# A fitted model's guesses

- RhTeTm in F-43m: ML-r²SCAN hole effective mass m_p* 0.23 m_0
- amorphous Sb64Si17Zn12Al7 oxide: ML-r2SCAN+rVV10 (remark: a learned potential made the glass) density ρ 5.1 g cm⁻³